Machine-learning estimates, not calculations

When I4/mcm Mo2B(001) on I4/mmm Pt2Si(112) is calculated with ML-predicted r2SCAN+rVV10, the work of separation is 4.3 J/m².